Machine-learning estimates, not calculations

{"compound": "SnO (001) [P4/nmm] grown on Sr2Ta2O7 (010) [Cmcm]", "method": "estimated r²SCAN+rVV10", "work of separation W_sep [J m⁻²]": 0.34}
{"compound": "HfW2 (100) [Fd-3m] grown on ZnTe (100) [F-43m]", "method": "estimated r²SCAN+rVV10", "remark": "this method failed a lab check: work of separation", "work of separation W_sep [J m⁻²]": 2.39}
{"compound": "Pnma Ca2GeO4(100) on P41212 TeO2(110)", "method": "estimated r²SCAN+rVV10", "work of separation W_sep [J m⁻²]": 0.84}
{"compound": "Re (0001) deposited on Ti2N (110)", "method": "estimated r²SCAN+rVV10", "remark": "this method has passed no lab check, and failed one on pairs that react", "work of separation W_sep [J m⁻²]": 3.8}